# Properties predicted by machine learning for known or invented materials (not calculations)

K2S4SiSn in Cm was studied in ML-r2SCAN, where its hole DOS mass mdh equals 3.04 m_0. Within ML-r2SCAN, Ag3CuNbO15P4 in P2_1/c is found to have a hole DOS mass mdh of 8.7 m_0. C12H12DyAgO12 in C2221 was studied in ML-r2SCAN+rVV10, where its hole DOS mass mdh equals 4.6 m_0. Within ML-r2SCAN+rVV10, I6LiNp in C2/m is found to have a hole DOS mass mdh of 3.03 m_0. Mn3O16Ti5 in Cm was studied in ML-r2SCAN+U, where its hole DOS mass mdh equals 7.4 m_0. Within ML-r2SCAN+rVV10, K3Sb2Te6Y in C2/m is found to have a hole DOS mass mdh of 3.47 m_0. Br6Nb2Sc in C2/m was studied in ML-r2SCAN+rVV10, where its hole DOS mass mdh equals 4.7 m_0. Ag2I6Pd in C2/c was studied in ML-r2SCAN+rVV10, where its hole DOS mass mdh equals 3.15 m_0.